crystal  space group  method  electronic permittivity
Sm4Ta3NbO16  R3m  ML-HSE06, on the structure from r²SCAN+U  4.4